Values estimated by a neural network for materials that may not exist (not calculations).

Compound & Symmetry & Functional & Estimated band gap [eV] \\
\hline
Y$_4$Pd$_2$Cu & R$\bar{3}$m & ML-r2SCAN & 0.00 \\
Ga$_7$AlP$_8$ & F$\bar{4}$3m & ML-r²SCAN+rVV10 & 1.81 \\
K2MnAgH6 & Fm-3m & ML-r2SCAN & 0.00 \\
KH$_5$P$_2$S$_8$ & R3 & ML-r2SCAN & 3.25 \\